Estimates, from a fitted model

For each compound: ML-estimated band-gap energy [electron-volts]; ML-estimated Debye characteristic temperature [K]; ML-estimated static relative permittivity
Gd$_3$AlO$_6$: 5.97 419 14
BaCdSnSe4: 2.22 174 11
Zn0.95Ni0.05CN2 (I-42d): 4.03 357 6.6
KH$_{0.01}$Li$_{5.99}$IrO$_6$: 0.81 478 12
Pb$_{0.57}$Sn$_{0.43}$Se: 0.12 184 260
Sr2Ni0.97Co0.03Tb2O6: 2.95 381 19
Sr$_2$Sb$_7$HO$_{14}$: 2.95 242 11
ZrHgSe$_3$: 1.06 176 30
orthorhombic Li$_4$H$_6$Se$_2$O$_{11}$ (Fdd2, orthorhombic): 5.65 356 5.4
TiCoSb0.95Sn0.05: 0.96 411 30
Ca$_2$PCl: 2.50 360 11
La2Eu2Al2SeO8: 2.27 396 15
Sr2SmTa0.6Nb0.4O6: 4.06 413 29
K₂Na₀.₆Ag₀.₄TbF₆: 5.72 302 8
La2CaSnO6 (P21/m): 4.43 429 20
Ga$_{0.26}$Al$_{0.74}$As$_{0.91}$Sb$_{0.09}$: 1.87 362 11
Sc2ZnSe1.24S2.76: 1.83 325 14
rhombohedral Ba$_{0.6}$Sr$_{0.4}$OsF$_6$ (R$\bar{3}$, rhombohedral): 2.07 251 7.5
Na$_9$Ca$_5$Mn$_3$HN$_{10}$: 1.27 423 13
TlGeSbSe$_2$S$_2$: 1.66 163 28
Sr2CrO5: 1.80 346 10
BGaP$_2$: 2.12 599 11
La$_3$LuS$_6$: 2.11 280 20
Ba$_2$ZnO$_2$Mg$_2$Se$_2$: 3.26 286 14